All values below are estimates from a machine-learned model of what the named method would give, not calculations or measurements. Some random noise has been added.

Entry for rutile GeO2 with vanadium at an interstitial site sitting right next to Cu at an interstitial site: ML-predicted HSE06 binding energy (separated minus paired, all defects neutral) = about 0.30 eV.
Result for the 1NN complex of the W interstitial with substitutional Ba on the N site in orthorhombic Si2N2O, ML-predicted HSE06 level, defect binding energy (pair and separate parts all uncharged, positive means bound): 4.86 eV.
For one Li atom in place of a host In atom and an extra Nb atom between lattice sites side by side in bixbyite In2O3, the binding energy (neutral pair relative to its separate neutral parts, positive if bound) expected from ML-predicted HSE06 is 8.5 eV.
This section concerns the Cr_Ce substitutional defect directly beside a single Ca atom replacing Ce in CeO2 (Fm-3m), whose pair binding energy (energy of the isolated neutral defects minus that of the neutral pair) in ML-predicted HSE06 is about 1.4 eV.
The binding energy (neutral pair relative to its separate neutral parts, positive if bound) that ML-predicted HSE06 assigns to Ba occupying one Ga site adjacent to a single Li atom replacing Ga in GaN is 0.8 eV.
Property: pair binding strength (energy by which the neutral pair lies below its separate neutral constituents); system: the first-neighbour pair formed by the Si-on-N substitution and Bi substituting for N in GaN; ML-predicted HSE06 value: about 1.6 eV.
For reference, the ML-predicted HSE06 complex binding energy (sum of the two neutral formation energies minus that of the neutral pair) for the nearest-neighbour pair of substitutional Cu on the In site and substitutional Na on the In site in InGaAs2 is 0.35 eV.
The ML-predicted HSE06 result for the neutral binding energy (referenced to the two isolated neutral defects, positive if pairing is favoured) of interstitial H with the H_O substitutional defect as its nearest neighbour in α-Al2O3 is about 2.40 eV.
Within the ML-predicted HSE06 approximation, the neutral-pair binding energy for a pair of adjacent defects in MgO comprising one H atom in place of a host O atom and the P_O substitutional defect takes the value 1.54 eV.
Based on ML-predicted HSE06, the binding energy (separated minus paired, all defects neutral) for a single W vacancy in WS2 (P63/mmc) after capturing the Ag interstitial is estimated at about 2.3 eV.
When the Bi_S substitutional defect and the H-on-S substitution side by side in bulk 2H-MoS2 is treated with ML-predicted HSE06, the neutral-pair binding energy is 0.3 eV.
